# Values estimated by a neural network for possibly hypothetical materials

Y2Zr3RhO8 [C2/m]
functional: ML-r2SCAN meta-GGA
plasma frequency: 1.89 eV

Ga-Al compound Ga6Al5 [C2/m]
functional: ML-r2SCAN meta-GGA
plasma frequency: 8.57 eV

cesium palladium telluride (CsPdTe) [C2/m]
functional: ML-r2SCAN+rVV10
plasma frequency: 2.87 eV

Ta-Fe-Pd compound Ta2FePd [P4/mmm]
functional: ML-r2SCAN meta-GGA
plasma frequency: 4.90 eV

cerium ruthenium boride (Ce2RuB6) [Pbam]
functional: ML-r2SCAN meta-GGA
plasma frequency: 1.38 eV

Nb-Ru-Ga compound Nb2Ru5Ga [Pbam]
functional: ML-r2SCAN meta-GGA
plasma frequency: 3.51 eV

LaZn4N6 [Cmcm]
functional: ML-r2SCAN meta-GGA
plasma frequency: 2.35 eV

Sc5CS4 [I4/mmm]
functional: ML-r2SCAN+rVV10
plasma frequency: 4.35 eV

Ti2Cr4Te12Mo3 [P-4m2]
functional: ML-r2SCAN+D4, from the Fermi surface
mean plasma frequency: 0.99 eV

CrRu3Si4 [P21]
functional: ML-r2SCAN meta-GGA
plasma frequency: 1.46 eV

Sr5ZrMg2 [C2221]
functional: ML-r2SCAN meta-GGA
plasma frequency: 1.64 eV

Y5Tm3P4Rh4 [P-31m]
functional: ML-r2SCAN meta-GGA
plasma frequency: 2.61 eV

yttrium zinc sulfide (Y6ZnS4) [Cmcm]
functional: ML-r2SCAN+rVV10
plasma frequency: 2.47 eV

SrMnIrAs2 [I-4m2]
functional: ML-r2SCAN meta-GGA
plasma frequency: 2.35 eV

Pd-Al-Ga compound PdAl2Ga2 [R-3m]
functional: ML-r2SCAN meta-GGA
plasma frequency: 6.87 eV

Ba2SiMo3IrOs9 [Pmmm]
functional: ML-r2SCAN+rVV10
plasma frequency: 3.51 eV

barium iridium palladium germanide (Ba2IrPdGe) [P4/nmm]
functional: ML-r2SCAN meta-GGA
plasma frequency: 2.06 eV

Hf11Sc12Ta3N27 [P-1]
functional: ML-r2SCAN, from the Fermi surface
mean plasma frequency: 4.67 eV

Sr-Mg-In compound Sr3Mg2In4 [C2/m]
functional: ML-r2SCAN meta-GGA
plasma frequency: 2.87 eV

U-Os-Al compound U2OsAl3 [P6_3/mmc]
functional: ML-r2SCAN meta-GGA
plasma frequency: 2.15 eV

Sr-Rh-Hf compound Sr5Rh6Hf6 [P4/mmm]
functional: ML-r2SCAN meta-GGA
plasma frequency: 2.51 eV

Zn2SnGe9P15Au14 [I4/mmm]
functional: ML-r2SCAN meta-GGA
plasma frequency: 3.23 eV

lanthanum platinum palladium phosphide (La2Pt2PdP4) [P-4m2]
functional: ML-r2SCAN meta-GGA
plasma frequency: 3.38 eV

SrMgZr2ZnAg6 [I-4m2]
functional: ML-r2SCAN meta-GGA
plasma frequency: 3.33 eV